These calculated values have been blurred a little, so none is exact.

In the case of In0.125Al0.125Ga0.75As0.4375Sb0.5625/Al0.3125Ga0.6875As0.8125Sb0.1875 on InP(001), the electron barrier from the first layer into the second from approximate HSE06 + spin-orbit coupling is about 0.07 eV.
The approximate HSE06 + spin-orbit coupling result for the electron barrier from the first layer into the second of the MgSeTe (25% Te)–HgMgSe (56.25% Hg) heterointerface, strained to CdS0.4375Se0.5625 (001) is about -1.5 eV.
The approximate dielectric-dependent hybrid + spin-orbit coupling data give the electron barrier from the first layer into the second for the lanthanum indate–Ba0.5Sr0.5ZrO3 heterointerface, strained to LaInO3 (001) (remark: this method failed a lab check: barrier for electrons) as 0.1 eV.
According to approximate HSE06 + spin-orbit coupling, the electron barrier from the first layer into the second for the germanium–Si0.46875Ge0.40625Sn0.125 heterointerface, strained to Ge (001) equals about -0.2 eV.
Approximate HSE06 + spin-orbit coupling electron barrier from the first layer into the second for the SiGe (37.5% Ge)–germanium heterointerface, strained to Si0.25Ge0.75 (110): about 0.26 eV.
The table lists the approximate dielectric-dependent hybrid + spin-orbit coupling electron barrier from the first layer into the second for the SrZr0.5Sn0.5O3–potassium tantalate heterointerface, strained to SrZr0.5Sn0.5O3 (001) (remark: this method failed a lab check: barrier for electrons) as about -2.32 eV.
Result for the silicon–SiGe (68.75% Ge) heterointerface, strained to Si0.84375Ge0.15625 (001), approximate HSE06 + spin-orbit coupling level, electron barrier from the first layer into the second: 0.31 eV.
Using approximate HSE06 + spin-orbit coupling, we find that the electron barrier from the first layer into the second for the InGaN (18.75% In)–AlGaN (50% Al) heterointerface, strained to GaN (10−10) is 1.05 eV.
The entry for β-Al0.75Ga1.25O3/β-Ga2O3 on β-Al0.75Ga1.25O3(001) records the approximate dielectric-dependent hybrid + spin-orbit coupling electron barrier from the first layer into the second as -0.9 eV.
Approximate dielectric-dependent hybrid + spin-orbit coupling electron barrier from the first layer into the second for the LaAl0.5Y0.5O3–potassium niobate heterointerface, strained to KNbO3 (001) (remark: this method failed a lab check: barrier for electrons): -3.88 eV.
With exchange and correlation described by approximate HSE06 + spin-orbit coupling, the electron barrier from the first layer into the second for MgSe0.8125Te0.1875/AlAs0.6875Sb0.3125 on InP(110) (remark: this method failed a lab check: barrier for electrons) is about -0.05 eV.
